Estimates, from a fitted model

# ML-estimated band gap E_g [electron volts]; ML-estimated Debye temperature θ_D [K]
orthorhombic CsNdCdSe3 (Cmcm): 2.49 164
CuIn0.9Ga0.1S2: 1.54 280
V0.5Ga0.5PS4: 1.81 241
CsZr0.21W1.79O6: 3.42 281
AgErO2: 3.57 271
Ag2HgSiS4: 2.20 208
Mg2Re3O8: 1.05 457
Rb1.56Ni0.5Ti7.5O16: 2.61 529
Al3CrO6: 4.25 876
EuAuF6: 3.10 197
B0.8Ga0.69As0.2P0.31: 1.81 526
I3KNi: 1.54 126
AuInGa4S8: 2.52 256
K2AgAsO4: 3.02 247
orthorhombic CuC1.4Sn0.6N3 (Cmcm): 2.92 244
Mg0.6Mn0.4GeN2: 2.93 577